# Predictions of a model fitted to DFT for known or invented materials (not calculations)

ML-r2SCAN+rVV10 gives the cubic Ti2C(111)/rhombohedral Al4C3(0001) interface (remark: this method failed a lab check) a work of separation of 2.6 J/m². ML-r2SCAN+rVV10 predicts that the tetragonal BaO2(001)/cubic AlAs(110) interface (remark: this method failed a lab check) has a work of separation of 0.7 J/m². ML-r2SCAN+rVV10 gives Pnna GeAsSe(001) on P42/mnm MgF2(100), fit 3 (remark: this method failed a lab check) a work of separation of 0.2 J/m². ML-r2SCAN+rVV10 predicts that Fm-3m CaS(100) on F-43m BeTe(110) (remark: this method failed a lab check) has a work of separation of 0.2 J/m². ML-r2SCAN+rVV10 gives the hexagonal Ta2GaC(0001)/cubic Lu2Sn2O7(110) interface (remark: this method failed a lab check) a work of separation of 2.5 J/m². ML-r2SCAN+rVV10 predicts that the hexagonal TlInS2(0001)/cubic BN(110) interface (remark: this method failed a lab check) has a work of separation of 0.2 J/m². ML-r2SCAN+rVV10 predicts that the hexagonal C(0001)/tetragonal SmSF(001) interface (remark: this method failed a lab check) has a work of separation of 0.3 J/m². ML-r2SCAN+rVV10 gives the cubic SrTiO3(110)/rhombohedral BiI3(01-12) interface (remark: this method failed a lab check) a work of separation of 0.5 J/m². ML-r2SCAN+rVV10 gives I41md TaP(001) on P4/nmm BiOI(001) (remark: this method failed a lab check) a work of separation of 1.2 J/m². ML-r2SCAN+rVV10 predicts that the trigonal Ge2Sb2Te5(0001)/triclinic Te3SeO8(001) interface (remark: this method failed a lab check) has a work of separation of 0.2 J/m². ML-r2SCAN+rVV10 predicts that the trigonal MgCl2(0001)/orthorhombic TlF3(010) interface (remark: this method failed a lab check) has a work of separation of 0.2 J/m². ML-r2SCAN+rVV10 predicts that the W(100) (Pm-3n)/tetragonal BaAl2Te4(100) interface (remark: this method failed a lab check) has a work of separation of 1.8 J/m². ML-r2SCAN+rVV10 gives the monoclinic TaAs2(20-1)/tetragonal CuInSe2(101) interface, fit 2 (remark: this method failed a lab check) a work of separation of 0.8 J/m². ML-r2SCAN+rVV10 gives Fm-3m Ag(111) on Fm-3m CdO(100) (remark: this method failed a lab check) a work of separation of 1.2 J/m². ML-r2SCAN+rVV10 predicts that the orthorhombic CaSO4(001)/cubic CuAu3(100) interface, fit 2 (remark: this method failed a lab check) has a work of separation of 0.6 J/m². ML-r2SCAN+rVV10 predicts that the cubic RuTe2(100)/cubic BAs(110) interface (remark: this method failed a lab check) has a work of separation of 1.2 J/m². ML-r2SCAN+rVV10 gives the hexagonal NbSe2(0001)/rhombohedral GeSb2Te4(0001) interface (remark: this method failed a lab check) a work of separation of 0.3 J/m². ML-r2SCAN+rVV10 predicts that the tetragonal YSi2(001)/cubic ZrN(100) interface (remark: this method failed a lab check) has a work of separation of 1.7 J/m². ML-r2SCAN+rVV10 gives the tetragonal In(110)/tetragonal SnO2(100) interface (remark: this method failed a lab check) a work of separation of 1.0 J/m². ML-r2SCAN+rVV10 predicts that the cubic Ag(111)/tetragonal AgTaF6(001) interface (remark: this method failed a lab check) has a work of separation of 0.6 J/m². ML-r2SCAN+rVV10 gives the cubic Ir(100)/rhombohedral CuGaO2(01-12) interface (remark: this method failed a lab check) a work of separation of 2.0 J/m². ML-r2SCAN+rVV10 predicts that the hexagonal Sr(10-10)/cubic Ca3SnO(100) interface (remark: this method failed a lab check) has a work of separation of 0.9 J/m². ML-r2SCAN+rVV10 gives Pm-3m Ni3Ge(110) on I4/mmm Ca4As2O(001) (remark: this method failed a lab check) a work of separation of 2.2 J/m². ML-r2SCAN+rVV10 gives the cubic Na(110)/cubic SnF3(100) interface (remark: this method failed a lab check) a work of separation of 1.5 J/m².